Output of a DFT surrogate for known or invented materials

When MnNpO₄(OH)₂ [P1̄, no. 2] is calculated with ML-r²SCAN, the estimated minimum direct band gap is 0.6 eV.
When RhFIn₂ [P4/mmm, no. 123] is calculated with ML-r²SCAN, the solar absorptance α_s (opaque) is 51 %.
We ran ML-r²SCAN on La₃Nb₄Al₆Ga₁₀Ag₉ [Amm2, no. 38] and found that its real part of the dielectric constant at a wavelength of 633 nm is 2.
We ran ML-r²SCAN+rVV10 on LaMgI₅ [Cmcm, no. 63] and found that its electron effective mass m_n* (density of states) is 3 m₀.
We ran ML-r²SCAN on Li3Sb [P63/mmc] and found that its electron mass m* in the basal (ab) plane is 0.3 m₀.
We ran ML-HSE06 on C₆H₁₆N₂O₆P₂Pb [C2/c, no. 15] and found that its estimated minimum direct band gap with spin-orbit coupling is 4.9 eV.
We ran ML-r²SCAN on Ti₇Ge₄PdPt₆Pb₃ [P1, no. 1] and found that its non-SOC r2SCAN band gap is 0.8 eV.
We ran ML-r²SCAN on TiNb₁₂Sb₃ [Pmmm, no. 47] and found that its formation energy per atom including spin-orbit coupling is -0.3 eV/atom.
We ran ML-r²SCAN+SOC on As₃H₈N₃O₄ [Pma2, no. 28] and found that its linear-in-k valence-band spin-splitting parameter is 0.073 eV Å.
We ran ML-r²SCAN on MnAu3Al2 [Cmmm] and found that its volumetric mass density is 12 g/cm^3.
When glassy Ge₂₁S₁₂Sc₆₇ is calculated with ML-r²SCAN+rVV10 (remark: a learned potential made the glass), the mean coordination is 11.
When La₁₂Ga₃Sn [P4/mmm, no. 123] is calculated with ML-r²SCAN, the formation energy per atom including spin-orbit coupling is -0.4 eV/atom.
When Mn₃Ni₂Rh [P3̄m1, no. 164] is calculated with ML-r²SCAN, the modulus of hydrostatic compression is 164 GPa.
When B₃Ga₂Bi₂ [C2/m, no. 12] is calculated with ML-r²SCAN+rVV10, the daylight transmittance of a 10 nm film is 22 %.
We ran ML-r²SCAN shifted to the HSE06 gap on Cu₂NbO₄F [Cmc2₁, no. 36] and found that its energy at which direct absorption first reaches 10 per micrometre is 3.9 eV.
When the junction between In₀.₀₆₂₅Al₀.₄₃₇₅Ga₀.₅N and InₓGa₁₋ₓN (x = 0.0625), coherently strained to (0001)-oriented AlN is calculated with ML-HSE06+SOC, the estimated band gap of In₀.₀₆₂₅Ga₀.₉₃₇₅N is 2.9 eV.
We ran ML-r²SCAN on Sr₃Ba₄N₂Sn₆ [Immm, no. 71] and found that its ε″ (interband, 1.25 eV) is 8.
When NaIrF4 [I4/mcm] (at 300 K) is calculated with ML-r²SCAN, the median τ_ph (heat carriers) is 7 ps.
When Ba2Au2Bi [P4/mbm] is calculated with ML-r²SCAN+rVV10, the energy of cohesion is 3.7 eV/atom.
We ran ML-r²SCAN on La₇ZnGaNi₄Sn₃ [P3̄m1, no. 164] and found that its N(E_F) with SOC is 0.7 per eV per atom.
When a (010) slab of In₂S₃ [Cc, no. 9] (from the bulk band edges) is calculated with ML-HSE06, the conduction band minimum below the vacuum level is 4.5 eV.
When Ti₄SnSiC₂ [P6̄m2, no. 187] is calculated with ML-r²SCAN, the reflectivity at 450 nm is 47 %.
We ran ML-r²SCAN shifted to the HSE06 gap on SrP₂O₆ [P6₃/mcm, no. 193] and found that its energy at which direct absorption first reaches 10 per micrometre is 9.1 eV.
When GeFeTe4 [P2/m] is calculated with ML-r²SCAN+rVV10, the Debye temperature is 165 K.